# A fitted model's guesses for materials that may not exist (not calculations)

Na3Np2NbN6 (P-1); ML-r²SCAN; hole mass 7.6 mₑ
Sc(O2)(CO4) (P21/c); ML-r²SCAN; hole mass 9.9 mₑ
Au₂SiS₃ (C222); ML-r²SCAN; hole mass 0.77 mₑ
RbInSb₄ (C2); ML-r2SCAN+rVV10; hole mass 0.61 mₑ
LiLa₂NbO₆ (P2₁/c); ML-r²SCAN; hole mass 4.1 mₑ
WNCl₃ (P-1); ML-r2SCAN+rVV10; hole mass 4.1 mₑ
CdAg₂GeP₂S₁₁ (Pmn2₁); ML-r²SCAN; hole mass 2.26 mₑ
AgGeBrF₂ (P2₁/m); ML-r2SCAN+rVV10; hole mass 1.43 mₑ
Ge₂N₃H (Cmc2₁); ML-r²SCAN; hole mass 2.08 mₑ
Cu₂CrO₄ (C2/c); ML-r2SCAN+U; hole mass 2.85 mₑ
KBa₃RuO₆ (P2₁/c); ML-r²SCAN; hole mass 13.9 mₑ
La₃BiCu₂O₈ (P4mm); ML-r2SCAN+U; hole mass 0.66 mₑ
GaSiSe₃ (C2/m); ML-r2SCAN+rVV10; hole mass 0.94 mₑ
Rb₃ReO₅ (P-1); ML-r²SCAN; hole mass 24.9 mₑ
Re₂S₉N₈Cl₁₈ (P4); ML-r2SCAN+rVV10; hole mass 16.1 mₑ
PaBe4SbO9 (Cm); ML-r²SCAN; hole mass 2.47 mₑ
Mn₂Sn₃Br₁₁ (P-42₁m); ML-r2SCAN+U+rVV10; hole mass 2.96 mₑ
Sr₂AlTaO₆ (Fm-3m); ML-r2SCAN+U; hole mass 1.78 mₑ
Mn₂CoTaO₆ (R3); ML-r2SCAN+U; hole mass 6.3 mₑ
Sr(IO₃)₂·H₂O (C2/c); ML-r²SCAN; hole mass 4.7 mₑ
CsRb₄SnP₃ (P2₁/c); ML-r2SCAN+rVV10; hole mass 4.3 mₑ
Mg₅P₈ (P2₁/c); ML-r²SCAN; hole mass 0.72 mₑ
K₃MgF₅ (P2₁); ML-r²SCAN; hole mass 18.6 mₑ
Ti₈V₂₁As₃O₄₈ (C2/m); ML-r2SCAN+U; hole mass 13.3 mₑ